ML estimates for known or invented materials (not first-principles results):

InAs/Zn0.5625Mg0.4375S0.4375Te0.5625 on InAs(001)
functional: ML-HSE06 + spin-orbit coupling
remark: this method failed a lab check
valence band discontinuity ΔEv (positive if higher in InAs): 0.53 eV